Predictions of a model fitted to DFT for real and hypothetical materials (not calculations):

Formula  Symmetry  Case  Functional  E_surf [J/m^2]
barium palladium bismuth antimonide (BaPd2BiSb)  P21/m, No. 11  (30-1) surface plane  ML-r2SCAN+rVV10  0.87
Al1 F1 Se1  P42/mmc, No. 131  (112) surface plane  ML-DFT (PBEsol)  0.58
SrMnO2  Cmc21  (010) surface  ML-r2SCAN+U  0.90
intermetallic Y4Sc6Mo3  Immm, No. 71  (121) surface plane  ML-r2SCAN meta-GGA  1.17